Estimates, from a fitted model

# ML-estimated formation enthalpy [eV atom⁻¹]; ML-estimated Debye temperature [kelvins]; ML-estimated highest optical phonon frequency [cm⁻¹]; ML-estimated volume per atom [Å³]
triclinic Li₂S₂O₇ [P1̄]: -1.87 390 1300 11.99
RbSrCa₃B₆H₂₇: -0.41 400 2400 10.55
Nb₃.₈Ge₀.₂: -0.08 280 240 17.85
NaLi₄NbTe₅: -0.84 150 370 29.5
Er₃Mg₂Nb₃O₁₄: -3.36 470 860 12.02
Cd₃Te₂Se₃O₁₆: -1.13 270 870 14.48
Cs₂Se: -1.32 110 100 44.1
Ce₂MnSn₃: -0.66 210 200 25.9
La₂Mo₄S₁₁: -1.28 320 450 20.1
LiNaW₂O₇: -2.26 310 1000 13.25
FeHg₃F₉: -1.87 200 520 13.87
BrFeO: -1.25 230 610 18.41
GdN₂: -1.03 410 1100 12.55
Al₃Ti₂: -0.43 580 350 16.16
Ti2Mn3Ge: -0.45 450 340 13.90
CuAgSe₂: -0.15 180 220 21.2
Sn4Pd3Pb2S8: -0.54 200 320 22.0
MoSeO₅: -1.46 300 990 14.14
Ag₂GeF₆: -2.02 200 630 13.98
AuClF: -0.64 150 490 19.94
Sc5Bi3: -0.76 240 240 24.2
FeS₃: -0.44 490 500 16.16
orthorhombic CaH₄Br₂O₂ [Pbcn]: -1.51 240 2800 15.57
MgGa₃WIr: -0.33 290 340 15.94